Machine-learning estimates, not calculations

{"formula": "cubic BaF2(110)/monoclinic BiVO4(110) interface", "xc": "ML-estimated r²SCAN+rVV10", "work of separation [J/m²]": 0.7}
{"formula": "Pm-3m RuAl(110) on P42/mnm RuIn3(101)", "xc": "ML-estimated r²SCAN+rVV10", "remark": "this method failed a lab check: work of separation", "work of separation [J/m²]": 2.79}